Within ML-r²SCAN, Sc and Sn on each other's sites in ScSn [Pnma] (charge: 0) is found to have a defect formation energy E_form of a closely spaced antisite pair of 2.98 eV.
Within ML-r2SCAN+rVV10, Hg and Mg on each other's sites in HgMg3Se4 [Pmn21] (charge: 0) is found to have a defect formation energy E_form of a closely spaced antisite pair of 0.07 eV.